junction between β-Al₀.₂₅In₀.₂₅Ga₁.₅O₃ and β-AlIn₀.₂₅Ga₀.₇₅O₃, pseudomorphic on β-Ga₂O₃(010) by an ML model of a dielectric-dependent hybrid + spin-orbit coupling (remark: this method failed a lab check) => band offset CBM(second layer) − CBM(first layer) 0.63 eV
AgInOSe (space group Cc) by ML-r²SCAN => ion-clamped dielectric constant (r²SCAN) 7.93
Sr-terminated SrHfO₃(101) (orthorhombic perovskite structure) covered by Ti(0001) by ML-r2SCAN+rVV10 with HSE06 band edges => Schottky barrier Φn 1.23 eV
Ni₃Sn₄(100) deposited on GdAlO₃(110) by ML-r2SCAN+rVV10 with HSE06 band edges (remark: this method failed a lab check; 4f levels left out) => Schottky barrier Φn 3.03 eV
BiCuO₂ (space group P2₁/m), zinc atom occupying a copper lattice site by ML-HSE (remark: further charges may be stable) => E(+/0) - E_VBM 1.80 eV
TaRuPd (space group P4/nmm), (001) surface by ML-RPBE => nitrogen adsorption energy calculated with the RPBE functional 0.34 eV
Pt₃Te₄ contact to AlGaSb₂(001) by ML-r2SCAN with HSE06 band edges (remark: this method failed a lab check) => Schottky barrier Φn 0.67 eV
ZrCuGa (space group P6₃/mmc), neutral vacancy on the zirconium sublattice, Zr-rich by ML-r²SCAN => defect formation enthalpy ΔHf 2.77 eV